Estimated by a model fitted to DFT

Q: What does estimated DFT-HSE06 give for Hf on Mo's site next to interstitial C in 2H-MoS2 (P63/mmc) (remark: shallow levels aren't counted)?
A: The (0/-1) acceptor level above the valence band is 1.19 eV.

Q: What does ML-estimated DFT-HSE06 give for a complex of a K interstitial defect and a H interstitial defect in alpha-quartz SiO₂ (remark: shallow levels aren't counted)?
A: The (+2/0) transition level above the valence band is 3.71 eV.